Values estimated by a neural network for real and hypothetical materials

1. AuMn/amorphous HfO<sub>2</sub>, interfacial oxygen 7 nm⁻²: ML-r2SCAN meta-GGA (remark: a learned potential made the glass; this method failed a lab check) WF_eff 5.33 eV
2. KSeO2Cl (P21/m), (10-2) surface, from the bulk band edges: ML-r2SCAN meta-GGA ionisation energy 6.36 eV